| Compound | Symmetry | System | Method | Remark | Result |
|---|---|---|---|---|---|
| ZnTe | P63mc | Li on Zn's site | ML-r2SCAN+rVV10 with HSE06 band edges | further charges may be stable | charge-state transition level (-/0) referenced to the VBM 0.07 eV |
| CsVMnO6 | P-1 | - | ML-HSE06 | - | optical dielectric constant 3.81 |
| ScRuC2 | Amm2 | - | ML-r²SCAN | - | modulus of rigidity 97 GPa |
| AlH2F | R3 | - | ML-r2SCAN+rVV10 | - | hole effective mass 1.83 m₀ |
| non-crystalline Ga0.53Mg0.36Te0.11 | - | - | ML-r2SCAN+rVV10 | a learned potential made the glass | Young's modulus (Y) 56 GPa |
| Cs2Na2ZrSn3Se10 | P1 | - | ML-r2SCAN+rVV10 | - | hole effective mass 2.30 m₀ |
| Sn5Co11 | P4/mmm | - | ML-r²SCAN | - | formation energy per atom 0.16 eV per atom |
| Sc3Ga10Ag2Bi3Te6 | R3 | - | ML-r²SCAN | - | estimated band gap 0.21 eV |